## Li2Tl2US4 in P-1
ML-r2SCAN+rVV10 shifted to the HSE06 gap results
efficiency of an ideal solar cell 0.5 μm thick by direct absorption: 8.1 %

## Ca4PBr6N2Cl in No. 1
ML-r2SCAN+rVV10 shifted to the HSE06 gap results
refractive index at long wavelengths: 1.86

## In8CuCa2 in No. 123
ML-r2SCAN results
log moment slope with log volume: 1.56

## Ag2HgSiS2Se2 in C2
ML-r2SCAN+rVV10 results
electron density of states mass: 0.162 m_e

## PdNi3Mg3O8 in No. 166
ML-r2SCAN+U results
bulk over shear modulus: 1.69

## ZnIrSr in No. 62
ML-r2SCAN results
reflectance (450 nm): 51.9 %

## BiAu2La4 in No. 63
ML-r2SCAN results
cohesive energy: 4.41 eV/atom

## GaRuNbMg in No. 216, at 300 K
ML-r2SCAN results
four phonon percent of heat carrying phonons scattering: 5.09

## VLi3O3S in No. 161
ML-r2SCAN results
Poisson ratio: 0.308

## TiBa (101) surface in No. 141
ML-r2SCAN results
tensile surface stress averaged over directions: 0.39 N/m

## Dy(OH)2Cl in P21/m
ML-r2SCAN+rVV10 and r2SCAN results
hole Frohlich coupling: 4.3

## ZrMn2B2 in I4/mmm
ML-r2SCAN results
wavelength (dip in reflectance): 488 nm

## BiCu2S6As in No. 62
ML-r2SCAN and HSE06 results
refractive index: 2.88

## C4H3N2O3PNi in No. 14
ML-r2SCAN+rVV10 results
distance to the next conduction band: 0.01 eV

## ZnBeS2 in I-42d
ML-r2SCAN results
size of hydrostatic d: 0.00 pC/N

## Ir3Ni3Ga3In3Sr in No. 6
ML-r2SCAN results
colour CIELAB (L*): 78.6